Surrogate-model predictions

When a hafnium monosilicide (210)/HoTl(100) stack is calculated with estimated r2SCAN+rVV10, the work of separation is 2.68 J/m².

When an YbPd(111)/palladium monogermanide (101) stack is calculated with estimated r2SCAN+rVV10, the work of separation is 2.84 J/m².